Neural-network predictions for known or invented materials (not first-principles results).

ML-DFT (r2SCAN) predicts that Ca₄In₆O₁₃ (I-43m) has an electron Fröhlich parameter αe of 1.70.
ML-r²SCAN+rVV10 predicts that KCd₄GdTh₆Cl₃₆ (P1) has a μ_0M_s of 0.069 T.
ML-r²SCAN with HSE06 band edges predicts that Fe(Sr) in SrSi₇P₁₀ (P1) (in the growth limit that most favours this defect) (remark: further charges may be stable) has a formation energy at the VBM for charge state -1 of 3.66 eV.
ML-DFT (r2SCAN) predicts that neutral Vac(C) in Zr₄InC₂ (P6₃/mmc) has a change in net magnetic moment per vacancy of 0.002 μB.
ML-DFT (r2SCAN) gives MnNi₂Nb (I-4m2) an optical absorption per unit volume of a small spherical particle in water between 400 and 700 nm of 8.54 μm²/μm³.
ML-DFT (r2SCAN) gives AgCrHfS₄ (Pbcn) a maximum on-site magnetic moment of 2.77 μB.
ML-DFT (r2SCAN) gives Sr₄La₅Sc₆Se₃O₁₈ (P1) a (ρλ)_max (worst transport axis) of 455 ×10⁻¹⁶ Ω m².
ML-DFT (r2SCAN) predicts that Ca₂Si₃Sn₂Ru₂ (Immm) has a dip reflectivity R_dip of 41.8 %.
ML-r²SCAN+U predicts that Ca4MnO5 (P-3m1) has a μ_0M_s of 0.000 T.
ML-hybrid DFT (HSE06) predicts that NAl₃O₇ (C222₁) has an estimated direct band gap of 4.20 eV.
ML-HSE06 + spin-orbit coupling predicts that InₓAl₁₋ₓP (x = 0.8125)/In₀.₄₃₇₅Al₀.₄₃₇₅Ga₀.₁₂₅As, pseudomorphic on In₀.₂₅Ga₀.₇₅As(001) has an estimated energy gap of In₀.₄₃₇₅Al₀.₄₃₇₅Ga₀.₁₂₅As of 1.40 eV.
ML-r²SCAN shifted to the HSE06 gap gives KSF₅ (P2₁/c) an Abbe's number of 54.9.